A fitted model's guesses (not calculations)

Y44S56 glass (at.%) was studied in ML-r2SCAN+rVV10 (remark: a learned potential made the glass), where its density equals 4.51 g/cm³.